Surrogate-model predictions

| Crystal | Space group | System | Method | Result |
|---|---|---|---|---|
| β-Si3N4 | #176 | complex of a cadmium atom occupying a silicon lattice site and a magnesium atom occupying a silicon lattice site | ML-predicted HSE | binding energy of the complex for E_F at the CBM (> 0 is attractive) -2.12 eV |
| Ge | - | complex of a substitutional bismuth impurity and an interstitial iron atom | estimated HSE | binding energy of the complex for E_F at midgap (> 0 is attractive) -0.06 eV |
| InGaZnO4 | #10 | complex of an antimony atom occupying an indium lattice site and a tungsten atom occupying an indium lattice site, ordered alloy structure | surrogate HSE | binding energy of the complex for E_F at the CBM (> 0 is attractive) -0.41 eV |
| C-type Sc2O3 | - | complex of a lithium atom occupying a scandium lattice site and a zirconium atom occupying a scandium lattice site | surrogate HSE | binding energy of the complex for Li_Sc (q = 0) + Zr_Sc (q = +1) → (Li_Sc–Zr_Sc) (q = +1) (> 0 is attractive) 0.22 eV |
| zinc-blende ZnS | - | complex of a germanium atom occupying a zinc lattice site and an interstitial chromium atom | surrogate HSE | binding energy of the complex for Ge_Zn (q = +2) + Cr_i (q = +1) → (Ge_Zn–Cr_i) (q = +3) (> 0 is attractive) -0.82 eV |
| MgO | - | complex of a calcium atom occupying a magnesium lattice site and a tin atom occupying a magnesium lattice site | ML-predicted HSE | binding energy of the complex for Ca_Mg (q = 0) + Sn_Mg (q = -1) → (Ca_Mg–Sn_Mg) (q = -1) (> 0 is attractive) 0.14 eV |
| zinc-blende GaSb | F-43m | Zn on Ga's site next to interstitial N | ML-predicted HSE | binding energy of the complex for Zn_Ga (q = -1) + N_i (q = -1) → (Zn_Ga–N_i) (q = -2) (> 0 is attractive) -0.21 eV |
| monoclinic ZrO2 | - | complex of a chlorine atom occupying an oxygen lattice site and an interstitial chromium atom | surrogate HSE | binding energy of the complex for Cl_O (q = +1) + Cr_i (q = 0) → (Cl_O–Cr_i) (q = +1) (> 0 is attractive) 0.27 eV |
| zinc-blende Si0.5Ge0.5 | - | complex of a beryllium atom occupying a silicon lattice site and an interstitial beryllium atom, ordered alloy structure | estimated HSE | binding energy of the complex for Be_Si (q = -2) + Be_i (q = +2) → (Be_Si–Be_i) (q = 0) (> 0 is attractive) 1.87 eV |
| InP | - | complex of a germanium atom occupying an indium lattice site and an interstitial chlorine atom | surrogate HSE | binding energy of the complex for neutral pair from neutral constituents (> 0 is attractive) 1.15 eV |
| c-In2O3 | - | complex of a sulfur atom occupying an oxygen lattice site and a silicon atom occupying an indium lattice site | estimated HSE | binding energy of the complex for Fermi level at the host's own trapped hole's level (> 0 is attractive) -0.03 eV |
| Si2N2O | #36 | complex of a nitrogen-on-oxygen antisite defect and a nitrogen monovacancy | ML-HSE | binding energy of the complex for N_O (q = -1) + V_N (q = -1) → (N_O–V_N) (q = -2) (> 0 is attractive) -0.3 eV |
| molybdenite (MoS2) | #194 | complex of a silicon atom occupying a molybdenum lattice site and an interstitial oxygen atom | ML-HSE | binding energy of the complex for neutral pair from neutral constituents (> 0 is attractive) 0.58 eV |
| α-Al2O3 | - | complex of a strontium atom occupying an aluminum lattice site and a strontium atom occupying an aluminum lattice site | ML-predicted HSE | binding energy of the complex for E_F at midgap (> 0 is attractive) -0.17 eV |
| rutile SnO2 | P42/mnm | Ag on Sn's site next to interstitial Ni | ML-HSE | binding energy of the complex for Ag_Sn (q = -2) + Ni_i (q = +2) → (Ag_Sn–Ni_i) (q = 0) (> 0 is attractive) 3.01 eV |
| rutile TiO2 | - | complex of an indium atom occupying a titanium lattice site and an yttrium atom occupying a titanium lattice site | ML-estimated HSE | binding energy of the complex for neutral pair from neutral constituents (> 0 is attractive) 0.4 eV |